Learned estimates of DFT results for known or invented materials (not simulated directly):

| compound | symmetry | case | method | remark | result |
|---|---|---|---|---|---|
| amorphous Bi48Zr30Hf22 oxide | - | - | ML-r²SCAN | a learned potential made the glass | dielectric constant κ (static) 24 |
| WCaGd2O6 | P2_1/c, #14 | (10-1) surface | ML-r2SCAN+rVV10 | - | γ_surf 1.4 J/m^2 |
| Sr3Cu2Zn2Bi4 | P-3m1 | - | ML-r2SCAN+rVV10 | - | predicted VBM–CBM gap 0.0 eV |
| Ga2O3 | Pbcn, #60 | vacancy on the O sublattice (VO) | ML-DD-RSH-CAM | further charges may be stable | charge-state transition level (+/0) referenced to the VBM 4.5 eV |